Read every value below as a machine-learned estimate of what the stated method would give, not as a calculation or measurement. Some random noise has been added.

Here the neutral-state binding energy for a defect pair in monoclinic HfO2 with S substituting for O next to Na at a site normally held by Hf is given by estimated HSE06 as about 2.2 eV.
The pair binding energy that estimated HSE06 assigns to the first-neighbour pair formed by the vanadium interstitial and W substituting for Si in orthorhombic Si2N2O (remark: all defects neutral) is about 5.06 eV.
The estimated HSE06 data give the complex binding energy (sum of the two neutral formation energies minus that of the neutral pair) for a complex of the Si_Ga substitutional defect and one O atom in an interstitial position at nearest-neighbour separation in zinc-blende GaSb as 1.34 eV.
According to estimated HSE06, the neutral-pair binding energy (positive when the pair is more stable than its separate neutral parts) for a defect pair in zinc-blende ZnTe with the Cl interstitial next to La substituting for Zn equals 2.8 eV.
Entry for the 1NN complex of an interstitial Li atom with a vacant Sc site in Sc2O3: estimated HSE06 binding energy (drop in energy from two distant neutral defects to one neutral pair) = about 6.23 eV.
Entry for an interstitial Ti atom and Mn at an interstitial site in adjacent positions in the α-Al2O3 lattice: estimated HSE06 neutral-pair binding energy (positive when the pair is more stable than its separate neutral parts) = 0.3 eV.
[estimated HSE06] The complex binding energy (sum of the two neutral formation energies minus that of the neutral pair) for Ta on the Ge sublattice paired with Bi substituting for Ge at nearest-neighbour distance in rutile GeO2 is 0.5 eV.
The estimated HSE06 data give the pair binding energy (energy of the isolated neutral defects minus that of the neutral pair) for a vacancy on the Zr sublattice next to As on the Si sublattice in ZrSiO4 as about 4.6 eV.
If you need the pair binding strength (energy by which the neutral pair lies below its separate neutral constituents) for the nearest-neighbour configuration of a single As atom replacing Ga and Se occupying one N site in wurtzite GaN, estimated HSE06 gives -0.2 eV.
For Au on the Mo sublattice and H occupying one S site on neighbouring sites in monolayer MoS2, we find the estimated HSE06 neutral-pair binding energy (positive when the pair is more stable than its separate neutral parts) to be about 1.4 eV.
The entry for Si occupying one Sb site next to an extra Co atom between lattice sites in zinc-blende GaSb (remark: all defects neutral) records the estimated HSE06 pairwise binding energy as about 1.04 eV.
The predicted binding energy for a defect pair in HfSiO4 with the Ti_Si substitutional defect next to Ni on the Hf sublattice (remark: all defects neutral), using estimated HSE06, is 0.8 eV.
We consider the Sc_i defect directly beside an interstitial Pt atom in bulk 2H-WSe2, for which the estimated HSE06 pair stabilization energy (energy saved by combining two neutral defects into a neutral complex) is 0.38 eV.
Going by estimated HSE06, the pair binding energy (energy of the isolated neutral defects minus that of the neutral pair) for the Cr_Zn substitutional defect and an extra Sc atom between lattice sites side by side in wurtzite ZnO should be about -0.31 eV.
Note that the estimated HSE06 binding energy (separated minus paired, all defects neutral) for the Nb_i defect and Pt substituting for Ca on neighbouring sites in fluorite CaF2 is 5.25 eV.
In this work, the association energy (energy released on pairing, with all species neutral) for La substituting for Be and Ba occupying one Be site on neighbouring sites in wurtzite BeO at the estimated HSE06 level is 0.3 eV.
